Approximate values: calculated results with some random noise added.

Approximate DFT-r2SCAN | the W–C complex (W_Hf–C_O) in hafnium zirconate (No. 7, ordered alloy structure) | E(d = 4.81 Å) − E(nearest pair) for q = 0 (lowest found) | about 2.82 eV
In the case of a vacancy of O next to a vacancy of Ti in rutile TiO2 (P42/mnm) (remark: sensitive to the host's soft mode), the E(d = 3.49 Å) − E(nearest pair) for q = -2 (lowest found) from approximate DFT-r2SCAN is about 1.00 eV.
Q: What is the approximate DFT-r2SCAN E(d = 4.28 Å) − E(nearest pair) for q = +1 (lowest found) for the vacancy–Al complex (V_O–Al_Hf) in monoclinic hafnium(IV) oxide (No. 14)? A: 1.13 eV.
When the Si–Cl complex (Si_Al–Cl_O) in alpha-aluminum(III) oxide (No. 167) is treated with approximate DFT-r2SCAN, the E(d = 3.22 Å) − E(nearest pair) for q = +2 (lowest found) is about -0.02 eV.
For Ca on Hf's site next to a vacancy of O in monoclinic HfO2 (P21/c), the E(d = 3.57 Å) − E(nearest pair) for q = 0 (lowest found) expected from approximate DFT-r2SCAN is about 0.7 eV.
The E(d = 5.45 Å) − E(nearest pair) for q = 0 (lowest found) that approximate DFT-r2SCAN assigns to the Sn–Ge complex (Sn_Si–Ge_Si) in elemental silicon is about -0.1 eV.
The short answer is that the approximate DFT-r2SCAN E(d = 4.65 Å) − E(nearest pair) for q = +1 (lowest found) for the vacancy–Sr complex (V_O–Sr_La) in rhombohedral lanthanum aluminium oxide (No. 167) is -0.1 eV.
Going by approximate DFT-r2SCAN, the E(d = 4.36 Å) − E(nearest pair) for q = -3 (lowest found) for the Sc–Be complex (Sc_Si–Be_Si) in 4H-carborundum (No. 186) (remark: Be_Si–Sc_Si can rearrange into a lower defect) should be -0.25 eV.
Estimated E(d = 4.31 Å) − E(nearest pair) for q = +1 (lowest found) for the Ge–F complex (Ge_Zr–F_O) in m-zirconium(IV) oxide (approximate DFT-r2SCAN): 0.2 eV.
At the approximate DFT-r2SCAN level, the E(d = 4.33 Å) − E(nearest pair) for q = +2 (lowest found) for the vacancy–Si complex (V_O–Si_Ge) in rutile germanium(IV) oxide (No. 136) is about 0.11 eV.
Property: E(d = 4.37 Å) − E(nearest pair) for q = +1 (lowest found); system: the Zr–Sc complex (Zr_Al–Sc_Al) in aluminium nitride; approximate DFT-r2SCAN value: about -0.1 eV.
For the N–Al complex (N_O–Al_Hf) in o-hafnium(IV) oxide (No. 29), the approximate DFT-r2SCAN E(d = 4.22 Å) − E(nearest pair) for q = -2 (lowest found) is 0.12 eV.
The approximate DFT-r2SCAN E(d = 4.4 Å) − E(nearest pair) for q = -2 (lowest found) for N on O's site next to Sc on Zr's site in monoclinic ZrO2 (P21/c) is about -0.3 eV.
The value we adopt for the approximate DFT-r2SCAN E(d = 3.23 Å) − E(nearest pair) for q = 0 (lowest found) of the N–Al complex (N_O–Al_Zn) in zinc monoxide is 0.19 eV.
The approximate DFT-r2SCAN functional places the E(d = 3.85 Å) − E(nearest pair) for q = -2 (lowest found) for the Zn–Ca complex (Zn_Al–Ca_Al) in alpha-aluminum(III) oxide at -0.27 eV.
